We used a machine-learned model to estimate what the named method would give for every value below; these are not calculations or measurements. Some random noise has been added.

If you need the neutral-pair binding energy (positive when the pair is more stable than its separate neutral parts) for the 1NN complex of an extra Na atom between lattice sites with S at a site normally held by Ge in SiGe, ML-predicted HSE06 gives 0.52 eV.
Turning to a vacancy on the Al sublattice and the B interstitial in adjacent positions in the zinc-blende AlAs lattice, the ML-predicted HSE06 binding energy (cost of moving the two defects far apart, all species neutral) amounts to 5.63 eV.
ML-predicted HSE06 puts the neutral binding energy (referenced to the two isolated neutral defects, positive if pairing is favoured) for one Cl atom in place of a host Sb atom and an extra Ti atom between lattice sites on neighbouring sites in GaSb at 1.1 eV.
We report the ML-predicted HSE06 binding energy (separated minus paired, all defects neutral) for vanadium at an interstitial site trapped at a vacancy left by a missing La atom in La2O3 as about 7.7 eV.
For reference, the ML-predicted r2SCAN bulk-to-interface transfer energy (dopant energy at the best interface site minus that in the semiconductor) for a substitutional Se atom at the interface of Na (bcc) on Ge(111) (remark: an idealized interface) is -2.5 eV.
ML-predicted HSE06 binding energy of the added interstitial for the H_i defect attached to the Zn2V cluster in Si (Fd-3m) (remark: all defects neutral): 2.5 eV.
The ML-predicted r2SCAN prediction for the segregation energy of substitutional C on the Si site at the interface of SiGe(001) with an overlayer of Ni2Si (remark: an idealized interface) is about -0.5 eV.
ML-predicted r2SCAN work of adhesion (energy per area to part the interface into relaxed surfaces, leaving the impurity where the energy is lower) for Pd(111) on IrO2(110) (rutile structure) with N at 1/4 monolayer coverage trapped beneath the film (remark: not checked against measurements): 1.5 J/m².
The ML-predicted HSE06 data give the interstitial trapping energy for Zn at an interstitial site held at a complex of one vacancy and four Bi on adjoining lattice sites in Ge (Fd-3m) (remark: all defects neutral) as 1.8 eV.
Checked the ML-predicted HSE06 neutral-pair binding energy (positive when the pair is more stable than its separate neutral parts) for an interstitial Mn atom paired with Ge substituting for Hf at nearest-neighbour distance in HfZrO4 and got about 1.80 eV.
Question: For the vacancy-centred B3SeV cluster in Si (Fd-3m) (remark: all defects neutral), what is the total binding energy in ML-predicted HSE06? Answer: 5.08 eV.
Turning to the Mg(0001)/YF3(010) (β-YF3 structure) junction incorporating an amount of Zr equivalent to 2/3 ML (remark: not checked against measurements), the ML-predicted r2SCAN work of separation (relaxed, with the impurity staying on whichever surface gives the lower energy) amounts to 0.8 J/m².
Applied to the TiN(001)/N-ended Ta2N(-12-11) (ε-Fe2N structure) interface after the addition of 1.4e15 N atoms per square centimetre (remark: not checked against measurements), ML-predicted r2SCAN gives the relaxed work of separation (impurity left on the energetically preferred surface) as 0.2 J/m².
[ML-predicted HSE06] The neutral binding energy (referenced to the two isolated neutral defects, positive if pairing is favoured) for a defect pair in fluorite CaF2 with Ga on the Ca sublattice next to interstitial Au is about 5.3 eV.
The predicted interface segregation energy for the Sb_Si substitutional defect at the interface between TaRh3 and Si(110) (remark: an idealized interface), using ML-predicted r2SCAN, is -0.78 eV.
